Machine-learning estimates, not calculations

ML-estimated r²SCAN+rVV10 gives TiTc(110) grown on Nb2AlC(0001) a work of separation of 5.38 J/m².
ML-estimated r²SCAN+rVV10 predicts that Pm-3m CuAu3(100) on Pm-3m NdHg(100) has a work of separation of 3.08 J/m².
ML-estimated r²SCAN+rVV10 predicts that Fd-3m LaPt2(100) on I41md NbAs(001) has a work of separation of 3.35 J/m².
ML-estimated r²SCAN+rVV10 predicts that ThN(100) grown on AgI(110) (remark: this method failed a lab check: work of separation) has a work of separation of 1.12 J/m².
ML-estimated r²SCAN+rVV10 gives Fe2B(001) grown on Pb(100) a work of separation of 2.25 J/m².
ML-estimated r²SCAN+rVV10 gives TiSb2(110) grown on AgBr(100) (remark: this method failed a lab check: work of separation) a work of separation of 1.14 J/m².
ML-estimated r²SCAN+rVV10 gives Ti(10-10) grown on Rh(111) a work of separation of 5.88 J/m².
ML-estimated r²SCAN+rVV10 predicts that Pnnm NiSb2(010) on P21/c Sr2B2O5(100) (remark: this method failed a lab check: work of separation) has a work of separation of 0.51 J/m².
ML-estimated r²SCAN+rVV10 predicts that Pmmn Cu3Al(021) on P63/mmc InSe(0001) (remark: this method failed a lab check: work of separation) has a work of separation of 0.49 J/m².
ML-estimated r²SCAN+rVV10 predicts that SrPd2(100) grown on KH(100) (remark: this method failed a lab check: work of separation) has a work of separation of 1.12 J/m².
ML-estimated r²SCAN+rVV10 predicts that SrHfO3(101) grown on LaAsTe(001) has a work of separation of 1.41 J/m².
ML-estimated r²SCAN+rVV10 gives Os(10-11) grown on LuNbO4(22-1) (remark: this method failed a lab check: work of separation) a work of separation of 1.81 J/m².
ML-estimated r²SCAN+rVV10 predicts that Pt3Si(110) grown on Sr3V2O8(0001) (remark: this method failed a lab check: work of separation) has a work of separation of 1.09 J/m².
ML-estimated r²SCAN+rVV10 predicts that Ti5Al2C3(0001) grown on Co2MnSn(111) has a work of separation of 4.73 J/m².
ML-estimated r²SCAN+rVV10 predicts that Sn(110) grown on Tl(0001) has a work of separation of 1.03 J/m².
ML-estimated r²SCAN+rVV10 gives InTe(100) grown on PbF4(001) (remark: this method failed a lab check: work of separation) a work of separation of 1.41 J/m².
ML-estimated r²SCAN+rVV10 predicts that PtSi(011) grown on ThOTe(001) (remark: this method failed a lab check: work of separation) has a work of separation of 0.64 J/m².
ML-estimated r²SCAN+rVV10 predicts that HoTl(111) grown on Li2AgSb(110) (remark: this method failed a lab check: work of separation) has a work of separation of 1.38 J/m².
ML-estimated r²SCAN+rVV10 gives I4/mmm In(101) on R-3m RbSmS2(11-20) (remark: this method failed a lab check: work of separation) a work of separation of 0.67 J/m².
ML-estimated r²SCAN+rVV10 gives a NiAl(110)/scheelite-structured PbWO4(101) stack (remark: this method failed a lab check: a work of adhesion's change between two substrates) a work of separation of 0.7 J/m².
ML-estimated r²SCAN+rVV10 gives Nb2Se3(10-1) grown on TmAu(100) a work of separation of 2.05 J/m².
ML-estimated r²SCAN+rVV10 gives WB2(0001) grown on t-ZrO2(001) (remark: this method failed a lab check: work of separation) a work of separation of 2.45 J/m².
ML-estimated r²SCAN+rVV10 predicts that a K(110)/FeB-structured ZrSi(210) stack (remark: this method has passed no lab check, and failed one on pairs that react) has a work of separation of 0.9 J/m².
ML-estimated r²SCAN+rVV10 gives HoMg(110) grown on Dy2O3(110) (remark: this method failed a lab check: work of separation) a work of separation of 1.97 J/m².
ML-estimated r²SCAN+rVV10 gives cubic LaAlO3(110) grown on SiC2N4(110) a work of separation of 1.17 J/m².
ML-estimated r²SCAN+rVV10 gives Ni3Sn4(100) grown on MoGe2(001) a work of separation of 2.85 J/m².
ML-estimated r²SCAN+rVV10 gives I-4 ZnGa2Se4(100) on Fm-3m NaCl(100) a work of separation of 0.16 J/m².
ML-estimated r²SCAN+rVV10 gives P63/mmc Ho(0001) on P63/mmc Dy(0001) a work of separation of 2.39 J/m².
ML-estimated r²SCAN+rVV10 gives ZrGe(110) grown on AlInP2(001) [zincblende (100)] (remark: this method failed a lab check: work of separation) a work of separation of 1.52 J/m².
ML-estimated r²SCAN+rVV10 gives Mo2C(101) grown on Ir(110) a work of separation of 4.9 J/m².
ML-estimated r²SCAN+rVV10 gives BaMgF4(010) grown on GdScO3(001) a work of separation of 1.27 J/m².
ML-estimated r²SCAN+rVV10 gives Sc(0001) on MoO2(100) (tugarinovite structure) (remark: this method has passed no lab check, and failed one on pairs that react) a work of separation of 3.81 J/m².